Compound  Theory  Remark  Electron barrier from the first layer into the second [eV]
La0.5Bi0.5Al0.75Sc0.25O3–YScxIn1−xO3 (x = 0.25) heterointerface grown on La0.5Bi0.5AlO3(001)  an ML model of a dielectric-dependent hybrid + spin-orbit coupling  this method failed a lab check  1.26